formula & symmetry & system & method & result \\
\hline
Ba3ZrF10 & No. 63 & Zr_Ba + Ba_Zr antisite pair, charge: 0 & ML-r²SCAN & energy cost of swapping two nearby atoms 2.38 eV \\
Sc3In3Pd10 & No. 54 & - & ML-r²SCAN & predicted VBM–CBM gap 0.00 eV \\